Predictions of a model fitted to DFT

[ML-DFT (r2SCAN)] amorphous Al31.2Ti3.5Si3.9O61.5 (remark: a learned potential made the glass): predicted gap with tail states = 3.20 eV
[ML-hybrid DFT (HSE06)] amorphous Si18.2Sc13.5Al4.7O63.6 (remark: a learned potential made the glass): predicted gap with tail states = 5.58 eV
[ML-DFT (r2SCAN)] amorphous Al20.2Si18.6O48.3N12.8 (remark: a learned potential made the glass): predicted gap with tail states = 3.62 eV
[ML-DFT (r2SCAN)] amorphous Si29.6Sr5.6O64.8 (remark: a learned potential made the glass): predicted gap with tail states = 4.38 eV
[ML-DFT (r2SCAN)] amorphous Si24.5Al8.6Ta1.4O65.5 (remark: a learned potential made the glass): predicted gap with tail states = 4.47 eV
[ML-hybrid DFT (HSE06)] amorphous Si16.7Ta14.2O69 (remark: a learned potential made the glass): predicted gap with tail states = 5.12 eV
[ML-hybrid DFT (HSE06)] amorphous arsenic-antimony (53 at.% As and 47 at.% Sb) (remark: a learned potential made the glass): predicted gap without tail states = 1.34 eV
[ML-hybrid DFT (HSE06)] amorphous Ge40Sb13Te47 (remark: a learned potential made the glass): predicted gap without tail states = 1.20 eV
[ML-hybrid DFT (HSE06)] amorphous germanium-tellurium-selenium (55 at.% Ge, 25 at.% Te and 20 at.% Se) (remark: a learned potential made the glass): predicted gap without tail states = 1.40 eV
[ML-hybrid DFT (HSE06)] amorphous Si52Cd35La13 oxide (remark: a learned potential made the glass): predicted gap with tail states = 4.79 eV
[ML-hybrid DFT (HSE06)] amorphous Si20.2Ti14.6O56N9.1 (remark: a learned potential made the glass): predicted gap with tail states = 3.40 eV
[ML-hybrid DFT (HSE06)] amorphous germanium-silicon-arsenic-selenium (9 at.% Ge, 7 at.% Si, 11 at.% As and 73 at.% Se) (remark: a learned potential made the glass): predicted gap without tail states = 2.41 eV
[ML-DFT (r2SCAN)] amorphous Sr71Si29 oxynitride with 25% N (remark: a learned potential made the glass): predicted gap with tail states = 2.22 eV
[ML-hybrid DFT (HSE06)] amorphous Ge26Si15Se59 (remark: a learned potential made the glass): predicted gap without tail states = 2.33 eV
[ML-hybrid DFT (HSE06)] amorphous La45Si40Al15 oxynitride with 23% N (remark: a learned potential made the glass): predicted gap with tail states = 4.30 eV
[ML-hybrid DFT (HSE06)] amorphous Sb29Ge18Si13Se40 (remark: a learned potential made the glass): predicted gap without tail states = 1.63 eV